formula & symmetry & method & result \\
\hline
In3 Nb2 Y2 & C2/m, #12 & ML-r²SCAN & imaginary dielectric function ε$_{2}$ (interband only) at 3 eV 14.6 \\
HfCrGa2As4S3Cl7 & P1 & ML-r²SCAN & r²SCAN bandgap excluding SOC 1.46 eV \\
Bi1 La3 O6 & Cmc2$_{1}$, #36 & ML-r²SCAN & DOS effective mass m*$_{DOS}$ (holes) 5.4 mₑ \\
Cd1 Cl5 Li1 Tl2 & Cmc2$_{1}$, #36 & ML-r²SCAN+rVV10 & ρ 5.05 g/cm³ \\